Properties predicted by machine learning for known or invented materials

1. GeO₅SnSr in No. 15: ML-r2SCAN meta-GGA effective mass of holes 3.16 m0
2. ZnIn2SnF6 in R-3: ML-r2SCAN meta-GGA effective mass of holes 1.40 m0
3. AlF₅Hf in No. 71: ML-r2SCAN meta-GGA effective mass of holes 1.16 m0
4. K₃LaP₂S₈ in No. 14: ML-r2SCAN+rVV10 effective mass of holes 2.07 m0
5. Cl₆CuKMg in No. 5: ML-r2SCAN+U+rVV10 effective mass of holes 9.6 m0
6. CsPS₄Zn in No. 14: ML-r2SCAN meta-GGA effective mass of holes 2.34 m0
7. CaNi₂P₆Zn in No. 147: ML-HSE06 with spin-orbit coupling where it matters, averaged at 300 K, over all directions average hole effective mass (HSE06) 0.46 m0
8. La₂O₆W in No. 14: ML-r2SCAN+U effective mass of holes 6.4 m0
9. BeCdTe₂ in No. 122: ML-r2SCAN+rVV10 effective mass of holes 0.54 m0
10. Cd₈STe₇ in No. 216: ML-HSE06 with spin-orbit coupling where it matters, averaged at 300 K, over all directions average hole effective mass (HSE06) 0.55 m0
11. AlLiP₂Se₃Te₃ in No. 6: ML-r2SCAN+rVV10 effective mass of holes 0.58 m0
12. F₁₂KMgNi₄Tl in No. 65: ML-r2SCAN+U effective mass of holes 5.4 m0
13. As₂GePSb₃Sr₈ in No. 14: ML-r2SCAN+rVV10 effective mass of holes 1.20 m0
14. As₄B₃HfLaO₂₄Si₃ in No. 15: ML-r2SCAN+rVV10 effective mass of holes 10.2 m0
15. Cl₆CuK₂Ti in No. 12: ML-r2SCAN+U+rVV10 effective mass of holes 6.2 m0
16. Ga₂Hg₃In₂S₉Zr in No. 11: ML-r2SCAN+rVV10 effective mass of holes 0.97 m0